Task: estimate the ML-DFT (r2SCAN) result for a neutral vacancy on the O sublattice (V_O) in BaSr₂UO₆ [Pc, No. 7] (O-rich limit).
Answer: defect formation energy 4.9 eV

Q: What does ML-DFT (r2SCAN) give for Mo in dilute solid solution in W?
A: The solution energy relative to the elemental solute is -0.1 eV.

Q: What does ML-r²SCAN+rVV10 give for amorphous La68Ti24Al8 oxide (remark: a learned potential made the glass)?
A: The E is 88 GPa.

Q: What does ML-DFT (r2SCAN) give for a-Cu₀.₅₃B₀.₂₂W₀.₁₅Fe₀.₁ (remark: a learned potential made the glass)?
A: The energy of formation from the elements is 0.2 eV per atom.

Q: What does ML-DFT (r2SCAN) give for an Al₃Re₃Si₅₄Pb(111) slab [P2/m, No. 10]?
A: The surface energy σ is 1.4 J/m².

Task: estimate the ML-DFT (r2SCAN) result for ZrMn₅P₃ [P2₁/m, No. 11].
Answer: free-carrier plasma frequency 1.8 eV

Q: What does ML-r²SCAN+rVV10 give for Ge₂Se₅ [P4₁2₁2, No. 92]?
A: The E_form is -0.2 eV per atom.

Q: What does ML-r²SCAN+rVV10 give for a RaLiHCl₂(110) slab [C2/c, No. 15]?
A: The surface energy σ is 0.4 J/m².

Task: estimate the ML-HSE06 with spin–orbit coupling result for the In₀.₄₃₇₅Al₀.₅₆₂₅As₀.₂₅P₀.₇₅–In₀.₂₅Al₀.₄₃₇₅Ga₀.₃₁₂₅As₀.₃₁₂₅P₀.₆₈₇₅ heterointerface, strained to In₀.₃₇₅Al₀.₆₂₅As (001) (remark: this method failed a lab check).
Answer: CBO (In₀.₂₅Al₀.₄₃₇₅Ga₀.₃₁₂₅As₀.₃₁₂₅P₀.₆₈₇₅ − In₀.₄₃₇₅Al₀.₅₆₂₅As₀.₂₅P₀.₇₅) 0.0 eV

Q: What does ML-DFT-PBEsol give for Co₄Ni [I4/m, No. 87]?
A: The electron-phonon resistivity at 300 K is 2.4 micro-ohm cm.

Q: What does ML-hybrid DFT (HSE06) give for Dy₃CuSiSe₇ [P6₃, No. 173] (remark: 4f levels left out)?
A: The predicted E_gap is 2.4 eV.

Task: estimate the ML-r²SCAN+rVV10 result for In2GaAlSiTe4 [P-3m1].
Answer: compression modulus 27 GPa